# Approximate values from a learned model for possibly hypothetical materials

[ML-DFT-r2SCAN] Co2TaPd [Fm-3m, #225], neutral palladium vacancy, Pd-rich growth conditions: E_f = 2.29 eV
[ML-r2SCAN+rVV10] Sn2SbSe [R-3m]: predicted bandgap = 0.00 eV
[ML-DFT-r2SCAN] Ca4Cu5Au2 [P2/m]: E_form = -0.29 eV per atom
[ML-DFT-r2SCAN] amorphous La71Al21Si8 oxide (remark: a learned potential made the glass): formation energy per atom = -3.45 eV per atom
[ML-DFT-r2SCAN] TlBi7Ga16O36 [Pm, #6]: electronic dielectric permittivity εel (r2SCAN meta-GGA) = 4.49
[ML-HSE06 on a learned potential's paths] Cu3SbS4 [Pmn2_1, #31], migration of the copper vacancy, ion charge: 1, path: the easiest: barrier height for migration = 0.82 eV
[ML-DFT-r2SCAN] Zr3ZnGa2O5F10 [Cmmm, #65]: compression modulus = 146 GPa
[ML-r2SCAN+rVV10] aluminum(001) deposited on sodium chloride (001) (remark: this method failed a lab check): reversible work per unit area to separate the interface into two free surfaces = 0.21 J m-2